{"compound": "Cr(110)/1L-GeS junction", "method": "ML-r²SCAN+rVV10", "unrelaxed work of separation [J/m²]": 4.61}